# Neural-network predictions for known or invented materials (not first-principles results)

formula  method  remark  work of separation W_sep [J m-2]
chromium (100) deposited on titanium digermanide (111)  ML-r2SCAN+rVV10  this method failed a lab check  2.7